Estimates, from a fitted model

For each compound: ML-estimated bandgap [eV]; ML-estimated Debye temperature [kelvin]; ML-estimated fusion temperature [kelvin]
La2S5Ti (Pnma): 1.43 327 1800
CsLa0.3Y0.7CdSe3: 2.53 169 1400
Ag2H4Ni2O5 (C2/m): 2.71 309 840
Rb2SiB4O9: 6.90 455 1200
GaN0.9999C0.0001: 3.37 636 2500
titanium triselenide: 0.53 233 1200
Sc1.25La0.75O3 (Ia-3): 5.69 526 2500
Cs0.1Rb1.9PtI6: 1.30 109 750
Gd3BWO8.55Se0.45: 3.04 359 1700
Rh0.6365Y0.0335Se2: 0.75 285 1200
Cl8PdSn2Tl2: 2.32 140 530
Sn0.96Hf0.04O2: 3.96 547 2100
AlAsLa4Se9: 1.64 230 1500
Cu2MnO3 (P63mc): 1.20 350 1300
BeCu2S4Sn: 1.73 350 1300
Mg2Al2S1.25Se0.75O3: 4.73 493 1800